# ML estimates for real and hypothetical materials (not calculations)

We ran ML-DFT-r2SCAN on tetragonal Fe5PtB2 in P-4m2 and found that its optical absorption per unit volume of a small spherical particle in water between 700 and 1350 nm is 4.62 μm²/μm³.
When rhombohedral KTbSe2 in R-3m is calculated with ML-r2SCAN+rVV10, the phonon contribution to the Helmholtz free energy (T = 200 K) is -7.3 meV per atom.
We ran ML-DFT-r2SCAN on the (0001) surface of Li3BaMnN3 in R-3 and found that its occupied surface-state energy referenced to the valence band top is 0.168 eV.
When Re on the W site in hexagonal WMoSe4 in P-6m2 (in the growth that favours it most) is calculated with ML-r2SCAN+rVV10 with HSE06 band edges (remark: further charges may be stable), the ΔEf(q = 0) with the Fermi energy at the VBM is 0.96 eV.
We ran ML-r2SCAN+rVV10 on a film of V(110) on B-terminated ReB2(0001) (remark: this method failed a lab check) and found that its equilibrium contact angle is 34 °.
We ran ML-DFT-r2SCAN on rhombohedral La2Co4NiPt in R3m and found that its interband imaginary permittivity ε″ at 2 eV is 21.4.
When rhombohedral SbLa3Se4 in R-3m is calculated with ML-r2SCAN+rVV10, the total magnetic moment per atom is 0.000 μB/atom.
When tetragonal Ba5Ag4Zn in P4/mmm is calculated with ML-DFT-r2SCAN, the 33 component of the elastic stiffness tensor in Voigt notation is 39 GPa.